These notes report only estimates from a machine-learned model of what the named methods would give, not calculations or measurements. Some random noise has been added.

Density functional theory with ML-r2SCAN puts the minimum segregation energy (interface minus semiconductor interior, at the most favourable site) for Ga at a site normally held by Ge at the Nb/Ge(001) interface (remark: an idealized interface) at -0.79 eV.
Method: ML-HSE06; property: neutral-pair binding energy; structure: the W_i defect immediately neighbouring the Sr_Ge substitutional defect in SiGe; value: about 2.3 eV.
For interstitial Na at the interface of Rh2Ge on Si(001) (remark: an idealized interface), the interfacial segregation energy (energy at the preferred interface site, taking the semiconductor interior as zero) at the ML-r2SCAN level of theory is -2.00 eV.
In this work, the segregation energy (negative when the best interface site is more stable than a site inside the semiconductor) for one vanadium atom in an interstitial position at the interface of TiAl2 on Si(110) (remark: an idealized interface) at the ML-r2SCAN level is about -1.76 eV.
The ML-HSE06 number for the defect-defect binding energy of a pair of adjacent defects in silicon comprising the F_i defect and one Al atom in place of a host Si atom (remark: all defects neutral) is 1.9 eV.
The ML-r2SCAN number for the segregation energy of one Se atom in place of a host Si atom at the plane of contact between Os and Si(001) (remark: an idealized interface) is -2.6 eV.
The ML-HSE06 number for the cumulative binding energy of the SeBiV cluster in germanium (remark: all defects neutral) is 3.81 eV.
For Cu(001) bonded to shcherbinaite-type V2O5(001) with Ti at a coverage of 0.45 ML in between (remark: not checked against measurements), the impurity-modified work of separation expected from ML-r2SCAN is about 1.7 J/m².
The ML-r2SCAN+rVV10 result for the relaxed adhesion energy (work per area to split the interface, minimized over which surface keeps the impurity) of an interface holding 1.4e15 Mn atoms per square centimetre between Au(111) and baddeleyite-type ZrO2(001) (remark: this method failed a lab check: a work of adhesion's change between two substrates) is 2.00 J/m2.
ML-r2SCAN+rVV10 predicts the relaxed film-substrate work of separation for the Ga(010)/Sr-ended SrVO3(001) (cubic perovskite structure) boundary decorated with H at an areal density of 12.3 nm^-2 (remark: this method has passed no lab check, and failed one on pairs that react) to be about 0.52 J/m².
Next is a single Ge atom replacing Si at the interface that Si(001) forms with Er (remark: an idealized interface), where ML-r2SCAN puts the segregation energy (best interface site versus semiconductor bulk, negative values favour pile-up) at about 0.6 eV.
For Ag(111) on Ni2B(112) (CuAl2 structure) with H at 9.9 atoms per nm² trapped beneath the film (remark: not checked against measurements), ML-r2SCAN gives the work of separation after relaxation as about 1.29 J/m2.
Property: full dissociation energy (cost of separating the cluster into a vacancy and individual dopants, all neutral); system: a single Ga3SnV defect in Ge; ML-HSE06 value: 2.80 eV.
In ML-HSE06, the neutral-interstitial binding energy associated with the defect in Ge made by adding the C interstitial to a monovacancy with four Be substituted in its first shell is about 3.59 eV.
The pair binding energy (energy of the isolated neutral defects minus that of the neutral pair) obtained with ML-HSE06 for the Mo_i defect immediately neighbouring an interstitial Na atom in α-Al2O3 is about 0.60 eV.
Method: ML-r2SCAN+rVV10; property: film-substrate work of separation (including relaxation, with the impurity remaining on the surface where it is more stable); structure: V2C(111) (ζ-Fe2N structure) coated with NiAl(110), with 1.3e15 Cl atoms per square centimetre at the boundary (remark: this method has passed no lab check, and failed one on pairs that react); value: 2.06 J/m².
The ML-r2SCAN data give the segregation energy per dopant atom for an extra F atom between lattice sites at the Lu5Si3 (relaxed from COD 7222809)/Si(001) interface (remark: an idealized interface) as -1.60 eV.
